- monoclinic Be2CsP3O10 [C2/c, No. 15]: ML-r2SCAN meta-GGA (remark: without LO-TO splitting) ω_max(Γ) 1286 cm⁻¹
- LaMg3As3 [R-3]: ML-r²SCAN+rVV10 (remark: without LO-TO splitting) ω_max(Γ) 301 cm⁻¹
- trigonal WPtCaO6 [P-31c, No. 163]: ML-r2SCAN meta-GGA (remark: without LO-TO splitting) ω_max(Γ) 774 cm⁻¹
- tetragonal Ca4SiTe2 [I-42d, No. 122]: ML-r2SCAN meta-GGA (remark: without LO-TO splitting) ω_max(Γ) 266 cm⁻¹
- trigonal BeEuSeF6 [P-31c, No. 163]: ML-r2SCAN meta-GGA (remark: without LO-TO splitting) ω_max(Γ) 750 cm⁻¹
- trigonal In14NbK7Te6As14 [P31m, No. 157]: ML-r2SCAN meta-GGA (remark: without LO-TO splitting) ω_max(Γ) 246 cm⁻¹
- orthorhombic RhNiLaP2 [Amm2, No. 38]: ML-r2SCAN meta-GGA (remark: without LO-TO splitting) ω_max(Γ) 360 cm⁻¹
- monoclinic HfCaSiO5 [C2/c, No. 15]: ML-r2SCAN meta-GGA (remark: without LO-TO splitting) ω_max(Γ) 983 cm⁻¹
- cubic Ag3YB [Pm-3m, No. 221]: ML-r2SCAN meta-GGA (remark: without LO-TO splitting) ω_max(Γ) 509 cm⁻¹
- orthorhombic ZnCa2SbP [Cmc2_1, No. 36]: ML-r2SCAN meta-GGA (remark: without LO-TO splitting) ω_max(Γ) 329 cm⁻¹
- triclinic V2Li2Si5O13 [P-1, No. 2]: ML-r²SCANh (remark: without LO-TO splitting) ω_max(Γ) 1167 cm⁻¹
- NiCoP4O12 [C2/c]: ML-r²SCAN+U (remark: without LO-TO splitting) ω_max(Γ) 1321 cm⁻¹
- monoclinic BiLa3S6 [P2_1/m, No. 11]: ML-r2SCAN meta-GGA (remark: without LO-TO splitting) ω_max(Γ) 310 cm⁻¹
- trigonal TiAgNaF6 [P312, No. 149]: ML-r2SCAN meta-GGA (remark: without LO-TO splitting) ω_max(Γ) 578 cm⁻¹
- tetragonal ZnCu2SiS4 [I-42m, No. 121]: ML-r2SCAN meta-GGA (remark: without LO-TO splitting) ω_max(Γ) 507 cm⁻¹
- rhombohedral HfCaCl6 [R-3, No. 148]: ML-PBE0 (remark: without LO-TO splitting) ω_max(Γ) 340 cm⁻¹
- trigonal TeO3 [P31c, No. 159]: ML-HSE06 hybrid DFT (remark: without LO-TO splitting) ω_max(Γ) 872 cm⁻¹
- GeGaS2 [I212121]: ML-r2SCAN meta-GGA (remark: without LO-TO splitting) ω_max(Γ) 363 cm⁻¹
- monoclinic AcCe2Rb3S6 [C2/m, No. 12]: ML-r²SCAN+rVV10 (remark: without LO-TO splitting) ω_max(Γ) 258 cm⁻¹
- triclinic Sn2AlAgO6 [P1, No. 1]: ML-r2SCAN meta-GGA (remark: without LO-TO splitting) ω_max(Γ) 721 cm⁻¹
- monoclinic IrSnSr2O6 [P2_1/c, No. 14]: ML-r2SCAN meta-GGA (remark: without LO-TO splitting) ω_max(Γ) 742 cm⁻¹
- Rb2HfTaGeOF12 [C2/m]: ML-r²SCAN+rVV10 (remark: without LO-TO splitting) ω_max(Γ) 863 cm⁻¹
- triclinic Sb2WS4O6 [P-1, No. 2]: ML-r2SCAN meta-GGA (remark: without LO-TO splitting) ω_max(Γ) 871 cm⁻¹
- NH4GaSiO4 [Pna21]: ML-r2SCAN meta-GGA (remark: without LO-TO splitting) ω_max(Γ) 3534 cm⁻¹